1L-SnS supported on NbSe2 | ML-r2SCAN+rVV10 | rigid work of separation: 0.40 J m-2
1L-GeS supported on IrO2 (110) | ML-r2SCAN+rVV10 | rigid work of separation: 2.77 J m-2
monolayer WS2 on NbS2 | ML-r2SCAN+rVV10 | rigid work of separation: 0.32 J m-2
1L-α-In2Se3 (octahedral In down) supported on Bi (01-12) | ML-r2SCAN+rVV10 | rigid work of separation: 0.38 J m-2
1L-HfS2 supported on In (101) | ML-r2SCAN+rVV10 | rigid work of separation: 0.50 J m-2
1L-BiOBr supported on WSi2 (110) | ML-r2SCAN+rVV10 | rigid work of separation: 0.51 J m-2
1L-MoTe2 supported on Ti2CCl2 | ML-r2SCAN+rVV10 | rigid work of separation: 0.27 J m-2
monolayer MoSi2N4 on ZrTe2 | ML-r2SCAN+rVV10 | rigid work of separation: 0.28 J m-2
monolayer phosphorene on Ru(10-10) | ML-r2SCAN+rVV10 | rigid work of separation: 5.21 J m-2
1L-GaTe supported on Re (0001) | ML-r2SCAN+rVV10 | rigid work of separation: 1.16 J m-2
1L-BiOBr supported on TaN (110) | ML-r2SCAN+rVV10 | rigid work of separation: 1.57 J m-2
1L-SnSe supported on IrO2 (110) | ML-r2SCAN+rVV10 | rigid work of separation: 2.49 J m-2
monolayer MoSi2N4 on IrTe2 | ML-r2SCAN+rVV10 | rigid work of separation: 0.29 J m-2
1L-TiS3 supported on Cd (10-10) | ML-r2SCAN+rVV10 | rigid work of separation: 0.48 J m-2
1L-HfSe2 supported on Sn (100) | ML-r2SCAN+rVV10 | rigid work of separation: 0.40 J m-2
1L-GeSe supported on HfSiS | ML-r2SCAN+rVV10 | rigid work of separation: 0.36 J m-2